Surrogate-model predictions for real and hypothetical materials:

According to ML-r2SCAN+rVV10, ordered SrMg0.5Zn0.5Bi2 [I-4m2, No. 119] has a mean interband ε″ (800–2500 nm) of 5.7.

At the ML-r²SCAN level, Zr3TaV8 [R3m, No. 160] shows a formation energy with SOC of 0.06 eV atom⁻¹.